Estimated by a model fitted to DFT

| Crystal | Method | Work of separation per unit area [J/m²] |
|---|---|---|
| Pm-3m TbZn(100) on Fm-3m Ca(111) | surrogate r2SCAN+rVV10 | 1.54 |